Learned estimates of DFT results for real and hypothetical materials (not calculations).

ML-r2SCAN+rVV10 gives rhombohedral Tl$_{4}$Sc$_{4}$Po$_{3}$TeS$_{4}$ (space group R$\bar{3}$m, No. 166) a distance to the next valence band of 0.359 eV.

ML-r2SCAN predicts that monoclinic Co$_{12}$Rb$_{2}$P$_{7}$ (space group C2, No. 5) has a resistivity times mean free path along best axis of 23.4 ×10⁻¹⁶ Ω m².

ML-r2SCAN gives monoclinic AlZnBaF$_{7}$ (space group P2/c, No. 13) an estimated least direct gap of 6.63 eV.

ML-r2SCAN+rVV10 predicts that Pnma Ca2Si(001) on P42/nmc ZrO2(001) has a shortest distance across of 2.23 Å.

ML-r2SCAN predicts that triclinic Au$_{2}$Pt$_{4}$Ni$_{15}$CrV$_{2}$ (space group P1, No. 1) has a largest spin moment within a sphere of 2.47 μB.

ML-r2SCAN+rVV10 gives rhombohedral TbRbSe$_{2}$ (space group R$\bar{3}$m, No. 166) a vibrational free energy (298 K) of -52 meV/atom.

ML-r2SCAN+U predicts that tetragonal TaIrCa$_{2}$O$_{6}$ (space group I4/mmm, No. 139) (T/K = 300) has a frequency below which heat is carried (50%) of 75.7 cm-1.

ML-r2SCAN gives Ba2Mg6Ga4Sn3 (space group Pmmn) an interband ε2 (3 eV) of 17.7.

ML-r2SCAN gives monoclinic ZnInBa$_{3}$ (space group P2$_{1}$/m, No. 11) a highest plasma frequency of 2.17 eV.

ML-r2SCAN gives monoclinic Au$_{3}$IrRh (space group C2/m, No. 12) a magnetisation of 0.032 T.

ML-r2SCAN+rVV10 predicts that orthorhombic NiLaTlS$_{3}$ (space group Cmcm, No. 63) has an electron density of states mass of 4.5 m_e.

ML-r2SCAN gives orthorhombic ReHoSi (space group Pnma, No. 62) an elastic constant (C13) of 92 GPa.

ML-r2SCAN+rVV10 gives monoclinic SnCuMn$_{2}$Se$_{3}$S (space group Cm, No. 8) a highest phonon frequency of 315 cm-1.

ML-r2SCAN predicts that tetragonal AlNi$_{7}$Si$_{2}$ (space group I4/mmm, No. 139) has an interband ε2 (3 eV) of 9.4.

ML-r2SCAN predicts that SmNiGa3 (space group I4mm) has a density of 7.98 g/cm³.

ML-r2SCAN predicts that Y2Zn2In3 (space group Cmcm) has a magnetic moment of 0.000 μB per atom.